Machine-learning estimates, not calculations

Crystal; Theory; Remark; Result
cubic silver(100)/tetragonal zinc tin phosphide (100) junction; estimated r²SCAN+rVV10; this method failed a lab check: work of separation; work of separation (WoS) 1.22 J/m2
hexagonal Nb2AlC(0001)/cubic yttrium dihydride (111) junction; estimated r²SCAN+rVV10; -; work of separation (WoS) 2.43 J/m2
Fddd InOF(100) on I4/mcm TlInSe2(110); estimated r²SCAN+rVV10; -; work of separation (WoS) 1.52 J/m2
cubic vanadium nitride (100)/orthorhombic Ru5Si3(010) junction; estimated r²SCAN+rVV10; -; work of separation (WoS) 2.01 J/m2
cubic niobium-tin(100)/cubic ErMg(100) junction; estimated r²SCAN+rVV10; -; work of separation (WoS) 3.01 J/m2
cubic boron arsenide (100)/cubic yttrium platinum antimonide (100) junction; estimated r²SCAN+rVV10; -; work of separation (WoS) 1.75 J/m2
P63/mmc Ti3AlC2(0001) on Im-3m Nb(110); estimated r²SCAN+rVV10; -; work of separation (WoS) 4.28 J/m2
orthorhombic copper monotelluride (001)/orthorhombic SrSn(001) junction; estimated r²SCAN+rVV10; -; work of separation (WoS) 0.55 J/m2
cubic calcium sulfide (100)/rhombohedral strontium cyanamide (01-12) junction; estimated r²SCAN+rVV10; -; work of separation (WoS) 0.85 J/m2
monoclinic tantalum diantimonide (001)/trigonal magnesium antimonide (10-11) junction; estimated r²SCAN+rVV10; this method failed a lab check: work of separation; work of separation (WoS) 1.36 J/m2
ruthenium(0001)/sodium fluoride (110) (rock salt structure) interface; estimated r²SCAN+rVV10; this method failed a lab check: a work of adhesion's change between two substrates; interfacial cleavage energy 0.64 J/m2
orthorhombic chromium tetraboride (100)/rhombohedral Pd20Te7(11-20) junction; estimated r²SCAN+rVV10; -; work of separation (WoS) 3.47 J/m2